These calculated values have been blurred a little, so none is exact

monoclinic ZrO2 (P21/c), O vacancy by approximate HSE06 hybrid DFT => ε(+/0) − E_v 3.27 eV
zinc-blende gallium arsenide (F-43m), pair made of an O atom occupying an As lattice site and a Ga-on-As antisite defect by approximate HSE06 hybrid DFT => ε(+/0) − E_v 0.33 eV
monoclinic HfO2 (P21/c), In on Hf's site next to Lu on Hf's site by approximate HSE06 hybrid DFT (remark: the host may rearrange around In_Hf–Lu_Hf(0)) => ε(0/2-) − E_v 0.79 eV
4H-SiC (P63mc), Mg on Si's site next to Si on C's site by approximate HSE06 hybrid DFT => ε(3+/0) − E_v 1.67 eV
alpha-alumina (R-3c), pair made of an O vacancy and a F atom occupying an O lattice site by approximate HSE06 hybrid DFT (remark: F_O–v_O(-2) has rearranged away from the named sites; at or just beyond a band edge in HSE06) => ε(2-/3-) − E_v 8.34 eV
InGaZnO4 (P2/m), Al on Zn's site next to a vacancy of O, an ordered alloy by approximate HSE06 hybrid DFT => E_c − ε(3+/+) 0.63 eV